crystal	symmetry	system	method	remark	result
Nb38Co33Ni17Al12 metallic glass	-	-	ML-r²SCAN	a learned potential made the glass	mass per unit volume 8.1 g/cm^3
amorphous 50.6HfO2·14.9Nb2O5·21.8GeO2·12.6SiO2	-	-	ML-r2SCAN with HSE06's shift	a learned potential made the glass; this method failed a lab check	predicted E_g (Tauc) 4.5 eV
Ac6Al3Fe3Cu3O22	P-4m2	-	ML-r2SCAN+U	without LO-TO splitting	highest-frequency Γ mode without LO–TO splitting 721 cm⁻¹
Sc2PdZn	Fm-3m, No. 225	-	ML-r²SCAN	-	bulk modulus B_0 102 GPa
Hf (0001)/rock salt-structured TiN (001)	-	-	ML-r2SCAN+rVV10	this method failed a lab check	work of interfacial separation per unit area 3.0 J/m2
NaAgPtF6	P-31c	-	ML-r²SCAN	-	total (electronic + ionic) dielectric constant 5.2
TaCo2Ga/3C-SiC (001) Schottky contact	-	-	ML-r²SCAN	-	interfacial energy γ 2.3 J/m2
Cu (111)/rhenium diboride-structured ReB2 (10−10)	-	-	ML-r2SCAN+rVV10	this method failed a lab check	work of interfacial separation per unit area 3.9 J/m2
tetragonal Rb2HgO2 (110) with an orthorhombic SrCaSn (101) overlayer, fit 3	-	-	ML-r2SCAN+rVV10 with HSE06 band edges	-	valence band lineup (SrCaSn measured from Rb2HgO2) 3.0 eV
Ca2PdO4	Pbam, No. 55	N atom occupying an O lattice site	ML-HSE06	further charges may be stable	(+1/0) thermodynamic transition level above the valence band edge 0.4 eV
interface of SiGe (Ge fraction 0.0625) with Si0.6875Ge0.28125Sn0.03125, strained to Si0.6875Ge0.3125 (001)	-	-	ML-HSE06 + SOC	this method failed a lab check	conduction band lineup (Si0.6875Ge0.28125Sn0.03125 measured from Si0.9375Ge0.0625) 0.2 eV
amorphous Si85Ba15 oxynitride with 76% N	-	-	ML-r²SCAN	a learned potential made the glass	static relative permittivity ε_r 9
YSc2RhIn3Ge2(001) surface	Amm2, No. 38	-	ML-r²SCAN	-	work function 3.6 eV
amorphous 58.3TiO2·14.3Nb2O5·27.4GeO2	-	-	ML-r2SCAN with HSE06's shift	a learned potential made the glass; this method failed a lab check	predicted E_g (Tauc) 4.2 eV
K2MgZr2S6	C2/m, No. 12	-	ML-HSE06	-	predicted bandgap energy 2.6 eV
MgCr3O(PO4)3	P21/m, No. 11	-	ML-r2SCAN+U	-	E_form -2.5 eV/atom